Machine-learning estimates, not calculations

Crystal	System	Method	Result
3C-SiC	B_C-O_Si pair	surrogate HSE06	binding energy (positive if they attract) (B_C(-1) + O_Si(0) → B_C–O_Si(-1)) 1.54 eV
monoclinic HfO2	first-neighbour pair formed by the N_i defect and the La_Hf substitutional defect	ML-estimated HSE06	binding energy for La_Hf(-1) + N_i(0) → La_Hf–N_i(-1) 0.46 eV
wurtzite AlN	nearest-neighbour pair of a single As atom replacing N and substitutional Zn on the Al site	ML-HSE06	charge-conserving binding energy for As_N(0) + Zn_Al(-1) → As_N–Zn_Al(-1) 0.24 eV
wurtzite GaN	Lu on Ga's site next to a vacancy of N	surrogate HSE06	stabilization energy of the pair in Lu_Ga(0) + v_N(0) → Lu_Ga–v_N(0) 0.78 eV